# ML estimates (not calculations)

ML-DFT-HSE06 run on orthorhombic O₉Sr₈ [No. 71] finished: estimated Eg = 4.66 eV
ML-DFT-HSE06 run on non-crystalline Y₀.₅₃Si₀.₄₂Ti₀.₀₅O₁.₇₃₅ (remark: a learned potential made the glass) finished: estimated bandgap with tail states = 4.99 eV
ML-DFT-r2SCAN run on tetragonal Ba₂Mo₂O₉RaSi [No. 84] finished: hole effective mass = 2.13 m₀
ML-DFT-r2SCAN run on monoclinic CaSeO₄·H₂O [No. 15], (010) facet, from the bulk band edges finished: VBM depth below vacuum = 8.19 eV
ML-r²SCAN+rVV10 run on non-crystalline boron calcium oxynitride (Ca/(B+Ca) = 0.38, N/(N+O) = 0.24) (remark: a learned potential made the glass) finished: formation energy E_f = -2.46 eV atom⁻¹
ML-r²SCAN with HSE06 band edges run on monoclinic CuInSSe [No. 9], P substitutional on S (P_S), optimal growth conditions for forming the defect (remark: further charges may be stable) finished: defect formation energy at mid-gap = 0.92 eV
ML-r²SCAN+rVV10 with HSE06 band edges run on monolayer HfSe2 on IrTe2 (remark: this method failed a lab check) finished: electron barrier height = 0.30 eV
ML-DFT-r2SCAN run on rhombohedral KBa₃IrO₆ (potassium barium iridium oxide) [No. 167], (112̄0) facet finished: VBM depth below vacuum = 1.97 eV
ML-DFT-r2SCAN run on AuZn2AsO6 [P-1], (102) surface finished: r²SCAN ΔE_ads(N) = 2.51 eV
ML-DFT-r2SCAN run on monoclinic Ce₄Rh₂Sn intermetallic [No. 9] finished: bare plasma frequency ωpl = 0.91 eV
ML-DFT-r2SCAN run on hexagonal Tm₄V₃Sn₉Pt₈ intermetallic [No. 191], (101̄0) facet finished: specific surface energy = 1.18 J/m^2
ML-DFT-PBEsol run on Sr3Ir7N4 [R3] finished: estimated Eg = 0.00 eV
ML-DFT-r2SCAN run on HfNi₂Si₂/diamond(100) finished: interfacial energy = 3.89 J/m^2
ML-r²SCAN+rVV10 run on rhombohedral Pm₄HgS₂ (promethium mercury sulfide) [No. 166] finished: formation energy = -1.46 eV atom⁻¹
ML-DFT-r2SCAN run on cubic iron [No. 225], tungsten dissolved at low concentration finished: solution energy E_sol (elemental solute reference) = 0.40 eV
ML-r²SCAN+rVV10 with HSE06 band edges run on Im-3m V(100) on P63mc GaN(11-20) (remark: this method failed a lab check) finished: electron barrier height = 0.84 eV
ML-HSE06+SOC run on junction between AlₓGa₁₋ₓAs (x = 0.75) and In₀.₄₃₇₅Al₀.₃₇₅Ga₀.₁₈₇₅P (substrate: GaAs(001)) (remark: this method failed a lab check) finished: valence band offset (first layer relative to the second layer) = 0.28 eV
ML-r²SCAN+rVV10 with HSE06 band edges run on P2₁/c arsenic trisulfide (010) with a P2/c gadolinium tantalate (111̄) overlayer (remark: 4f levels left out) finished: valence band offset (film relative to the substrate) = -1.74 eV
ML-r²SCAN+rVV10 with HSE06 band edges run on I4/mmm MoSi2(001) on F-43m BeS(110) (remark: this method failed a lab check) finished: electron barrier height = 1.65 eV
ML-DFT-r2SCAN run on rhombohedral ZrTa₄Co₂N₄ (zirconium tantalum cobalt nitride) [No. 160] finished: shear modulus = 150 GPa
ML-DFT-r2SCAN run on Rh2Si on c-BN(110) finished: interfacial energy = 3.85 J/m^2
ML-r²SCAN with HSE06 band edges run on ScB12 on Si(110) (remark: this method failed a lab check) finished: electron barrier height = 0.45 eV
ML-DFT-HSE06 run on monoclinic Cs₅RbH₆ (cesium rubidium hydride) [No. 12] finished: electronic dielectric constant = 2.84
ML-DFT-r2SCAN run on non-crystalline Si₀.₆₉Ca₀.₁₆Al₀.₁₅O₁.₇₆₅ (remark: a learned potential made the glass) finished: static dielectric constant ε0 = 5.70